## rhombohedral Ba₂TeO in #166, at 300 kelvin
ML-r²SCAN+rVV10 results
lattice thermal conductivity: 2.11 W/(m K)

## orthorhombic K₂LiAgTe₂ in #72, at 300 kelvin
ML-r²SCAN+rVV10 results
lattice thermal conductivity: 0.92 W/(m K)

## orthorhombic Cs₅Nb₂Se₄At₉ in #71, at 300 kelvin
ML-r²SCAN+rVV10 results
lattice thermal conductivity: 0.37 W/(m K)

## rhombohedral Ca₃Hf₅Zn₂N₁₀ in #166, at 300 kelvin
ML-r²SCAN results
lattice thermal conductivity: 5.9 W/(m K)

## triclinic Ca₄TiCu₆Si₂Hg₃S₈ in #2, at 300 kelvin
ML-r²SCAN results
lattice thermal conductivity: 0.86 W/(m K)

## orthorhombic BaGeSe₃ in #64, at 300 kelvin
ML-r²SCAN+rVV10 results
lattice thermal conductivity: 0.63 W/(m K)

## Be2MnS3 in Cc, at 300 K
ML-r²SCAN results
lattice thermal conductivity: 22.0 W/(m K)

## NASICON-type MnTi₄(PO₄)₆, at 300 kelvin
ML-r²SCAN+U results
lattice thermal conductivity: 1.87 W/(m K)

## monoclinic RbS₂AtO₈ in #12, at 300 kelvin
ML-r²SCAN results
lattice thermal conductivity: 0.88 W/(m K)

## cubic Mg₃₁CaO₃₂ in #221, at 300 kelvin
ML-r²SCAN results
lattice thermal conductivity: 31.1 W/(m K)

## monoclinic RbAgSe₃ in #15, at 300 kelvin
ML-r²SCAN+rVV10 results
lattice thermal conductivity: 0.50 W/(m K)

## triclinic Cu₂Mg(AsO₄)₂ in #1, at 300 kelvin
ML-r²SCAN results
lattice thermal conductivity: 4.7 W/(m K)

## SmHo3Hf4O14 in Imm2, at 300 K
ML-r²SCAN results
lattice thermal conductivity: 1.70 W/(m K)

## Ag3PoF7 in Cm, at 300 K
ML-r²SCAN results
lattice thermal conductivity: 0.69 W/(m K)

## tetragonal AgIn₂AsSe₂ in #119, at 300 kelvin
ML-r²SCAN+rVV10 results
lattice thermal conductivity: 1.22 W/(m K)

## NaBS2 in I-42d, at 300 K
ML-r²SCAN results
lattice thermal conductivity: 2.36 W/(m K)

## orthorhombic MnCuAsO₆ in #35, at 300 kelvin
ML-r²SCAN+U results
lattice thermal conductivity: 18.8 W/(m K)

## tetragonal GaAlTe₂ in #140, at 300 kelvin
ML-r²SCAN+rVV10 results
lattice thermal conductivity: 2.32 W/(m K)

## tetragonal In₄SiSe₄ in #121, at 300 kelvin
ML-r²SCAN+rVV10 results
lattice thermal conductivity: 1.43 W/(m K)

## GaTi2PO6 in R3, at 300 K
ML-r²SCAN+U results
lattice thermal conductivity: 2.37 W/(m K)

## orthorhombic Ba₃Ni₂O₅ in #71, at 300 kelvin
ML-r²SCAN+U results
lattice thermal conductivity: 4.1 W/(m K)

## FeSnSbO6 in P42nm, at 300 K
ML-r²SCAN+U results
lattice thermal conductivity: 23.6 W/(m K)

## monoclinic SrNiSb₂O₇ in #14, at 300 kelvin
ML-r²SCAN+U results
lattice thermal conductivity: 5.4 W/(m K)

## trigonal CaMg₇O₈ in #156, at 300 kelvin
ML-r²SCAN results
lattice thermal conductivity: 21.0 W/(m K)

## BaAlF5 in P212121, at 300 K
ML-r²SCAN results
lattice thermal conductivity: 1.65 W/(m K)

## orthorhombic BaLa₂O₄ in #62, at 300 kelvin
ML-r²SCAN results
lattice thermal conductivity: 1.99 W/(m K)

## BAlPtO6 in I-4, at 300 K
ML-r²SCAN results
lattice thermal conductivity: 15.6 W/(m K)

## monoclinic CaY₂HfTe₆ in #12, at 300 kelvin
ML-r²SCAN+rVV10 results
lattice thermal conductivity: 2.48 W/(m K)

## CsCaF3 in Pm-3m, at 300 K
ML-r²SCAN+U results
lattice thermal conductivity: 2.68 W/(m K)

## trigonal SmCrTeO₆ in #163, at 300 kelvin
ML-r²SCAN+U results
lattice thermal conductivity: 9.5 W/(m K)

## trigonal Pb₃MnAl₅O₁₄ in #150, at 300 kelvin
ML-r²SCAN+U results
lattice thermal conductivity: 1.50 W/(m K)